Machine-learning estimates, not calculations

compound, theory, remark, result
Au(110) on a SiO2(100) (P4_12_12) substrate, ML-r2SCAN+rVV10, this method failed a lab check: work of separation, interface separation energy 1.7 J m-2
TiN(100) on a KNdS2(0001) substrate, ML-r2SCAN+rVV10, this method failed a lab check: work of separation, interface separation energy 0.2 J m-2
R-3 Mo3Te4(10-11) on P21/c TaON(100), ML-r2SCAN+rVV10, this method failed a lab check: work of separation, interface separation energy 0.7 J m-2
Ir2P(100) on a RbF(100) substrate, ML-r2SCAN+rVV10, this method failed a lab check: work of separation, interface separation energy 0.5 J m-2
LiCl(100) on a NdOBr(001) substrate, ML-r2SCAN+rVV10, -, interface separation energy 0.2 J m-2
FeNi(001) on a NaCl(100) substrate, ML-r2SCAN+rVV10, this method failed a lab check: work of separation, interface separation energy 0.5 J m-2
Cu15Si4(110) on a fcc Co(110) substrate, ML-r2SCAN+rVV10, -, interface separation energy 4 J m-2
KO(110) on a CdZnTe2(001) [zincblende (100)] substrate, ML-r2SCAN+rVV10, -, interface separation energy 0.7 J m-2
Nb4N5(100) on an In(110) substrate, ML-r2SCAN+rVV10, -, interface separation energy 1.3 J m-2
Au(110) on a Li2Te(110) substrate, ML-r2SCAN+rVV10, this method failed a lab check: work of separation, interface separation energy 1.1 J m-2
I4/m Hf5Te4(100) on Fm-3m Cu(111), ML-r2SCAN+rVV10, -, interface separation energy 1.1 J m-2
Cmcm V2B3(010) on Im-3m Ta(100), ML-r2SCAN+rVV10, -, interface separation energy 5 J m-2
Rh(001) on TiC(110) (rock salt structure), ML-r2SCAN+rVV10, "this method has passed no lab check, and failed one on pairs that react", work of interfacial separation per unit area 5.4 J m-2
Fm-3m Ag(111) on P21212 Pd7Se4(100), ML-r2SCAN+rVV10, -, interface separation energy 1.9 J m-2
Sr3BiN(110) on a RuP2(010) substrate, ML-r2SCAN+rVV10, -, interface separation energy 1.2 J m-2
Ag(111) on a Ga2AsP(100) [zincblende (110)] substrate, ML-r2SCAN+rVV10, this method failed a lab check: work of separation, interface separation energy 1.2 J m-2